ML estimates for known or invented materials.

## ScSbAg (C2, #5)
ML-r²SCAN results
shear elastic modulus: 33.3 GPa

## Sr8Mg2Au (C2/m, #12)
ML-r²SCAN results
shear elastic modulus: 7.6 GPa

## Tl2SiO3 (P21, #4)
ML-r2SCAN+rVV10 results
shear elastic modulus: 14.2 GPa

## Sr2FrHgCdAs3O12 (Ibca, #73)
ML-r²SCAN results
shear elastic modulus: 29.9 GPa

## Fe2AuBr7Cl (P3m1, #156)
ML-r²SCAN results
shear elastic modulus: 5.4 GPa

## Mg2LaInN (P4/mmm, #123)
ML-r2SCAN+rVV10 results
shear elastic modulus: 44.9 GPa

## Y3TiC4 (Cmmm)
ML-r²SCAN results
shear elastic modulus: 90 GPa

## Zr4GaN (Imma, #74)
ML-PBEsol results
shear elastic modulus: 52 GPa